Surrogate-model predictions

estimated r2SCAN run on monoclinic ZrO2, interstitial Zn in charge state 0 finished: migration barrier = 2.2 eV
ML-HSE06 run on 4H-SiC, Mg on the Si sublattice adjacent to Ni at an interstitial site finished: complex binding energy with E_F at the valence band's top = 1.04 eV
surrogate r2SCAN run on α-Al2O3, Ba on the Al site paired with a Al vacancy, q = -4 finished: rate-limiting migration barrier = 2.77 eV
ML-estimated r2SCAN run on HfO2 in Pca21, +1 state of interstitial Ni, polar orthorhombic finished: migration barrier = 1.78 eV